Within ML-HSE06, SiAl7Te8 [P-3m1, No. 164] is found to have an estimated energy gap of 1.23 eV.
Within ML-DD-RSH-CAM with spin-orbit coupling, Mg4Te2SeO [P-3m1, No. 164] is found to have an estimated energy gap of 1.39 eV.
SrLi5FeMo2O9 [I-4m2] was studied in ML-HSE06, where its estimated energy gap equals 1.30 eV.
Within ML-G0W0 with spin-orbit coupling, NaYBr4 [P21, No. 4] is found to have an estimated energy gap of 6.45 eV.
BaNd2PdO5 [P4/mbm] was studied in ML-DD-r2SCANH with spin-orbit coupling (remark: 4f levels left out), where its estimated energy gap equals 4.68 eV.
SrNi2O4 [Pnma, No. 62] was studied in ML-HSE06, where its estimated energy gap equals 0.21 eV.
Within ML-HSE06+D3, Ag2ZnGeSe4 [I-4, No. 82] is found to have an estimated energy gap of 1.37 eV.
RbUSe2F [P21/m, No. 11] was studied in ML-HSE06, where its estimated energy gap equals 2.36 eV.
KLi6InSnP11 [P21, No. 4] was studied in ML-HSE06, where its estimated energy gap equals 0.75 eV.
SrHf21MnSi3O51 [C2/c, No. 15] was studied in ML-HSE06, where its estimated energy gap equals 3.57 eV.
RaHfTe3 [I4/mcm, No. 140] was studied in ML-HSE06, where its estimated energy gap equals 0.13 eV.
HfTiO4 [I41/a] was studied in ML-HSEsol, where its estimated energy gap equals 4.97 eV.
NdHS [P63/mmc, No. 194] was studied in ML-HSE06 (remark: 4f levels left out), where its estimated energy gap equals 2.79 eV.
Within ML-HSE06, C3H5NS2 [P-1] is found to have an estimated energy gap of 3.60 eV.
Within ML-HSE06, TlZnSnPWO9 [P-1, No. 2] is found to have an estimated energy gap of 4.54 eV.
Within ML-HSE06, Si14Cs14Sb2O [P-3, No. 147] is found to have an estimated energy gap of 1.60 eV.
Within ML-HSE06, Ca3Mg5F16 [P2/c, No. 13] is found to have an estimated energy gap of 9.40 eV.
Y16Zr15SiO56 [R-3m, No. 166] was studied in ML-HSE06, where its estimated energy gap equals 4.35 eV.
Within ML-HSE06, ordered Cs3K1.5Rb0.5Ca2As3 [P21/c, No. 14] is found to have an estimated energy gap of 1.63 eV.
AgPt3Au2Se6 [Cmme, No. 67] was studied in ML-HSE06, where its estimated energy gap equals 0.00 eV.
LiAlGe3O8 [Cm, No. 8] was studied in ML-HSE06, where its estimated energy gap equals 4.92 eV.
Within ML-HSE06, CaGe2PtO6 [Cmmm] is found to have an estimated energy gap of 1.44 eV.
Within ML-HSE06, NaSr2Al2(VO4)2(OH)F4·2H2O [P21/m, No. 11] is found to have an estimated energy gap of 4.84 eV.
Within ML-HSE06, Th4Bi3SbSe4 [P4/nmm, No. 129] is found to have an estimated energy gap of 0.00 eV.
Ga2Sn2O5 [C2, No. 5] was studied in ML-GW (G₀W₀@HSE06), where its estimated energy gap equals 3.83 eV.
Rb2ThCd2Ag6Se6S2 [Pm] was studied in ML-HSE06, where its estimated energy gap equals 1.51 eV.
YInGeTe3S2 [Pc] was studied in ML-HSE06+D3, where its estimated energy gap equals 1.32 eV.
C8H9NRbS [P-1, No. 2] was studied in ML-HSE06, where its estimated energy gap equals 3.66 eV.
Within ML-HSE06, Ba2Ni2AlF11 [P32] is found to have an estimated energy gap of 6.42 eV.
Within ML-HSE06, Ba2XeO6 [Fm-3m] is found to have an estimated energy gap of 3.57 eV.
Within ML-HSE06, La5MnOs3O16 [P-1] is found to have an estimated energy gap of 1.52 eV.
Bi4Sb3Pd9O16 [Pmm2, No. 25] was studied in ML-HSE06, where its estimated energy gap equals 0.00 eV.